Properties predicted by machine learning for known or invented materials (not calculations):

Compound; Symmetry; System; Theory; Remark; Result
GaSb0.9375P0.0625/In0.5Al0.4375Ga0.0625As on In0.75Al0.25As(001); -; -; ML-HSE06 with spin–orbit coupling; this method failed a lab check; VBO (GaP0.0625Sb0.9375 − In0.5Al0.4375Ga0.0625As) 0.85 eV
Ni3MoO10Te2; P2_12_12_1; neutral vacant O site (Va_O), O-rich; ML-r2SCAN+U; -; formation energy E_f 3.29 eV